Surrogate-model predictions

With ML-estimated DFT-HSE06, we obtain for the F-Sn pair (F(i)–Sn(Ga)) in gallium nitride GaN an Eb (Fermi energy at mid-gap, positive means attraction) of 0.62 eV.